# Approximate values from a learned model for possibly hypothetical materials

crystal; space group; case; functional; remark; result
a-In0.5Zn0.3Nb0.13W0.07O1.58; -; -; ML-r²SCAN+rVV10; a learned potential made the glass; gravimetric density 6.37 g/cm^3
tetragonal Cd5TeS4 (001) surface; I-4m2, no. 119; from the bulk band edges; ML-HSE; -; valence band maximum below the vacuum level 5.74 eV
amorphous Al63Hf20Mg11Si6 oxynitride with 10% N; -; -; ML-r²SCAN with HSE06's shift; "a learned potential made the glass; this method failed a lab check"; predicted band gap energy by the Tauc method 5.11 eV
Na7MgZn2CuCl14; Fm-3m; -; ML-r²SCAN and r²SCAN+rVV10; -; electronic contribution to the dielectric constant 2.79
monoclinic KScSe2O8; C2/m, no. 12; T = 300 K; ML-r²SCAN; -; kL (no isotope scattering) 1.17 W/mK
amorphous As27Si24Ge8S24Te17; -; -; ML-r²SCAN+D3; a learned potential made the glass; predicted band gap (tail states excluded) 1.53 eV
Pb(001) on VSi-ended V3Si(001) (A15 structure); -; -; ML-r²SCAN+rVV10; this method failed a lab check; interfacial work of separation 1.95 J/m2
Rh (100)–1L phosphorene interface; -; -; ML-r²SCAN+rVV10; -; work of adhesion W_adh for rigid separation 4.76 J/m2
cubic ScTlCs2F6; Fm-3m, no. 225; -; ML-r²SCAN; -; electron effective mass m* 1.60 m_0
Zn(0001) on B2O3(01−11) (trigonal boria structure); -; -; ML-r²SCAN+rVV10 with HSE06 band edges; -; electron barrier height 2.88 eV
Ge (110)/PdCu3 interface; -; -; ML-r²SCAN with HSE06 band edges; this method failed a lab check; electron barrier height 0.56 eV
orthorhombic Ir3Hf5; Pma2, no. 28; -; ML-r²SCAN; -; ħω_p 2.49 eV
TlAgMgCdSe4; Pc; -; ML-r²SCAN; -; optical dielectric constant calculated with r2SCAN 7.45
cubic Cr; Im-3m, no. 229; Sb at infinite dilution; ML-r²SCAN; -; solution energy referenced to the solute's elemental chemical potential 1.21 eV
hexagonal NaK3I2Br2; P-62c, no. 190; -; ML-r²SCAN+rVV10; -; effective mass (holes) 2.71 m_0
a-Se0.86Si0.14; -; -; ML-r²SCAN+D3; a learned potential made the glass; E_form -0.11 eV/atom